Surrogate-model predictions

estimated r2SCAN gives Fe(i)(0) in Al2O3 [R-3c] (corundum) a hopping barrier for long-range diffusion of 2 eV. ML-predicted HSE06 gives Te hopping via vacancies in HfSiO4 [I41/amd] (zircon-type, on O's site, paired with a vacancy of O, charge -2) a migration barrier of 4.6 eV. surrogate r2SCAN gives the Cu_Si–V_Si complex in NiSi (orthorhombic) a hopping barrier for long-range diffusion of 1.66 eV. estimated r2SCAN predicts that Ru_int, q = +2 in HfO2 [Pca21] (polar orthorhombic) has a kinetic barrier to long-range diffusion of 3.11 eV. estimated r2SCAN predicts that the +2 state of Cd_i in α-quartz SiO2 has a hopping barrier for long-range diffusion of 0.15 eV. ML-predicted r2SCAN gives interstitial Nb [+2] in β-Si3N4 a hopping barrier for long-range diffusion of 1.17 eV. ML-predicted HSE06 predicts that the Cr_Si-V_Si pair in the -1 charge state in Si (diamond-cubic) has a long-range migration barrier of 1.5 eV. ML-predicted HSE06 gives mobile interstitial Pt with charge 0 in SnO [P4/nmm] (tetragonal) an energy barrier for diffusion (excluding formation) of 0.98 eV. ML-estimated r2SCAN predicts that migration of interstitial cobalt in Si2N2O [Cmc21] (orthorhombic, charge +2) has a migration barrier of 0.49 eV. ML-predicted HSE06 predicts that tungsten migration by the interstitial mechanism in SiC [P63mc] (4H, charge +2) has an activation energy for migration of 2.86 eV. ML-estimated r2SCAN predicts that Mo migration by the interstitial mechanism in TiO2 [P42/mnm] (rutile, charge +6) has a migration energy of 1.27 eV. ML-predicted HSE06 gives Ti atom at an interstitial site in the +1 charge state in C [Fd-3m] (diamond-cubic) an energy barrier for diffusion (excluding formation) of 1.85 eV. estimated r2SCAN predicts that interstitially diffusing S, q = 0 in Y2O3 [Ia-3] (bixbyite) has a migration energy of 1.21 eV. estimated r2SCAN gives the Ru interstitial [0] in ZnSe [F-43m] (zinc-blende) a migration barrier of 0.86 eV.